compound	space group	system	method	remark	result
Li4Ca7LaNi4N8 (110) surface	P-4	-	an ML model of the study of adsorption in HSE06+D4 (starting from r2SCAN's structures)	-	HSE06-D4 Ead of S -2.6 eV
β-Al1.5In0.5O3/β-Al1.25Ga0.75O3 heterojunction on a (−201) β-Ga2O3 substrate	-	-	an ML model of a dielectric-dependent hybrid with spin–orbit coupling	this method failed a lab check	CBM of β-Al1.25Ga0.75O3 relative to β-Al1.5In0.5O3 0.0 eV
bismuth oxyselenide	I4/mmm	V_Se center, growth conditions giving the lowest defect formation energy	ML-r2SCAN with HSE06 band edges	further charges may be stable	formation energy ΔEf with the Fermi level at the center of the bandgap -0.3 eV
Bi2SnS5	Pbam	Sn_i center	ML-HSE06	further charges may be stable	(0/+) donor level above the valence band 1.1 eV
two-layer MnCoTe4 slab	-	-	ML-r2SCAN+rVV10	this method failed a lab check	interlayer separation energy 0.51 J/m^2
TaMo	Cmmm	(010) surface	an ML model of the study of adsorption in HSE06 (starting from r2SCAN's structures)	-	adsorption energy E_ads of CO calculated with the HSE06 hybrid functional -2.4 eV
film of HfN on AlAs(110)	-	-	ML-r2SCAN	-	areal energy density of the interface 1.4 J/m^2
Zr2IrNi	Pmm2	-	ML-r2SCAN	-	incompressibility 166 GPa
film of V3Pt on β-Ga2O3(001)	-	-	ML-r2SCAN with HSE06 band edges	this method failed a lab check	Schottky barrier to the conduction band 0.0 eV
Y4Pt9Zn27 (001) surface	C2/m	-	ML-r2SCAN	-	surface energy σ 1.2 J/m^2
Re3Ta–a-Al2O3 interface	-	-	ML-r2SCAN	a learned potential made the glass	work per unit area to separate the interface without relaxation 2.7 J/m^2
Sc2Al3Zn2InO11	Pna21	(100) surface, from the bulk band edges	ML-HSE06	-	ionisation energy 7.4 eV